Machine-learning estimates, not calculations

{"compound": "MoP(10-10) with a Tm(0001) overlayer", "method": "surrogate r²SCAN+rVV10", "interface separation energy [J/m2]": 4.03}
{"compound": "Zr3GeO8(001) with a Mo3Al2C(100) overlayer", "method": "surrogate r²SCAN+rVV10", "remark": "this method failed a lab check: work of separation", "interface separation energy [J/m2]": 2.04}
{"compound": "trigonal La2O3(01-11) with a PtSn2(111) overlayer", "method": "surrogate r²SCAN+rVV10", "remark": "this method failed a lab check: work of separation", "interface separation energy [J/m2]": 0.71}
{"compound": "Fd-3m Bi2Ru2O7(100) on P4/mbm RbAlF4(111)", "method": "surrogate r²SCAN+rVV10", "remark": "this method failed a lab check: work of separation", "interface separation energy [J/m2]": 0.55}
{"compound": "PbI2(0001) with a Mg2Ge(111) overlayer", "method": "surrogate r²SCAN+rVV10", "interface separation energy [J/m2]": 0.33}
{"compound": "Ni3Ge(110) with a VH2(110) overlayer", "method": "surrogate r²SCAN+rVV10", "interface separation energy [J/m2]": 3.6}
{"compound": "TaSe3(001) with a ScAl3(110) overlayer", "method": "surrogate r²SCAN+rVV10", "interface separation energy [J/m2]": 1.55}
{"compound": "GdAlO3(100) with a LaRh2(110) overlayer", "method": "surrogate r²SCAN+rVV10", "remark": "this method failed a lab check: work of separation", "interface separation energy [J/m2]": 1.88}
{"compound": "P4/nmm ZrSiS(001) on P4/mbm Ta3B2(111)", "method": "surrogate r²SCAN+rVV10", "interface separation energy [J/m2]": 2.15}
{"compound": "RbHoSe2(11-20) with a hexagonal Co(10-10) overlayer", "method": "surrogate r²SCAN+rVV10", "remark": "this method failed a lab check: work of separation", "interface separation energy [J/m2]": 1.43}
{"compound": "SnSe2(0001) with a RuAl(111) overlayer", "method": "surrogate r²SCAN+rVV10", "remark": "this method failed a lab check: work of separation", "interface separation energy [J/m2]": 2.78}
{"compound": "CrB4(101) with a ScGe2(010) overlayer", "method": "surrogate r²SCAN+rVV10", "interface separation energy [J/m2]": 3.13}
{"compound": "SnO(001) with a ZnCr2O4(100) overlayer", "method": "surrogate r²SCAN+rVV10", "interface separation energy [J/m2]": 0.84}
{"compound": "Cmcm AgCuS(010) on Fm-3m NaCl(100)", "method": "surrogate r²SCAN+rVV10", "interface separation energy [J/m2]": 0.24}
{"compound": "Cr(100) with a Cr3C(010) overlayer", "method": "surrogate r²SCAN+rVV10", "interface separation energy [J/m2]": 4.71}
{"compound": "I4/mmm TiAl3(112) on Im-3m Ta(110)", "method": "surrogate r²SCAN+rVV10", "interface separation energy [J/m2]": 4.02}
{"compound": "P-6m2 WN(10-10) on Pnma BaI2(101)", "method": "surrogate r²SCAN+rVV10", "remark": "this method failed a lab check: work of separation", "interface separation energy [J/m2]": 0.4}
{"compound": "Pm-3m LaB6(111) on Pmn21 AgCu2PS4(110)", "method": "surrogate r²SCAN+rVV10", "remark": "this method failed a lab check: work of separation", "interface separation energy [J/m2]": 0.89}
{"compound": "AlB2-type YSi2(10-10) with a NiS(11-20) overlayer", "method": "surrogate r²SCAN+rVV10", "interface separation energy [J/m2]": 1.94}
{"compound": "NaLuS2(0001) with a Ru5Si3(010) overlayer", "method": "surrogate r²SCAN+rVV10", "remark": "this method failed a lab check: work of separation", "interface separation energy [J/m2]": 0.79}
{"compound": "P3121 GeO2(10-11) on P2/c ScNbO4(010)", "method": "surrogate r²SCAN+rVV10", "interface separation energy [J/m2]": 1.25}
{"compound": "Fd-3m YNi2(100) on F-43m BP(110)", "method": "surrogate r²SCAN+rVV10", "remark": "this method failed a lab check: work of separation", "interface separation energy [J/m2]": 2.78}
{"compound": "tetragonal GeO2(100) with a cubic CuI(100) overlayer", "method": "surrogate r²SCAN+rVV10", "interface separation energy [J/m2]": 0.37}
{"compound": "bcc W(110) with a Cu2SnTe3(010) overlayer", "method": "surrogate r²SCAN+rVV10", "interface separation energy [J/m2]": 2.19}
{"compound": "Pt(111) with a Hf3Ge2(100) overlayer", "method": "surrogate r²SCAN+rVV10", "interface separation energy [J/m2]": 5.21}
{"compound": "P4/mbm V3B2(100) on P4/nmm PrOBr(001)", "method": "surrogate r²SCAN+rVV10", "remark": "this method failed a lab check: work of separation", "interface separation energy [J/m2]": 0.89}
{"compound": "ScAs(100) with a CoAl(100) overlayer", "method": "surrogate r²SCAN+rVV10", "interface separation energy [J/m2]": 4.48}
{"compound": "R32 Ni3S2(10-11) on Fm-3m ErAs(100)", "method": "surrogate r²SCAN+rVV10", "interface separation energy [J/m2]": 1.78}
{"compound": "InAs(100) with a ScPt3(100) overlayer", "method": "surrogate r²SCAN+rVV10", "remark": "this method failed a lab check: work of separation", "interface separation energy [J/m2]": 3.04}
{"compound": "Mg3Sb2(0001) with a RbTmS2(10-14) overlayer", "method": "surrogate r²SCAN+rVV10", "interface separation energy [J/m2]": 0.9}
{"compound": "Cmcm CaSO4(010) on Pmn21 AgCd2GaS4(100)", "method": "surrogate r²SCAN+rVV10", "interface separation energy [J/m2]": 0.54}
{"compound": "P-3m1 NiTe2(0001) on P63mc MoN(10-11)", "method": "surrogate r²SCAN+rVV10", "interface separation energy [J/m2]": 1.6}